Estimated by a model fitted to DFT

When a film of RuB2(110) [Pmmn] on Ta2GaC(0001) [P6_3/mmc] is calculated with surrogate r²SCAN+rVV10, the ideal work of separation (W_sep) is 5.7 J m⁻².

We ran surrogate r²SCAN+rVV10 on a film of ZrN(100) [Fm-3m] on TlCl(110) [Pm-3m] (remark: this method failed a lab check: work of separation) and found that its ideal work of separation (W_sep) is 0.99 J m⁻².

When Pnma Co2Si(001) on P-6m2 TaN(11-20) is calculated with surrogate r²SCAN+rVV10, the ideal work of separation (W_sep) is 3.67 J m⁻².